# A fitted model's guesses

Task: estimate the ML-r2SCAN+rVV10 with HSE06 band edges result for the hexagonal magnesium (0001)/trigonal SrMg₂Sb₂ (0001) interface (remark: this method failed a lab check).
Answer: barrier height Φ_Bn 0.6 eV

Task: estimate the ML-r2SCAN+rVV10 with HSE06 band edges result for R3m NiS(11-20) on R-3 BiI3(0001) (remark: this method failed a lab check).
Answer: barrier height Φ_Bn 0.6 eV

Task: estimate the ML-r2SCAN+rVV10 with HSE06 band edges result for the orthorhombic platinum silicide (101)/orthorhombic strontium metavanadate (100) interface (remark: this method failed a lab check).
Answer: barrier height Φ_Bn 0.5 eV

Task: estimate the ML-r2SCAN+rVV10 with HSE06 band edges result for the orthorhombic yttrium monosilicide (010)/orthorhombic lead(II) oxide (100) interface (remark: this method failed a lab check).
Answer: barrier height Φ_Bn 0.0 eV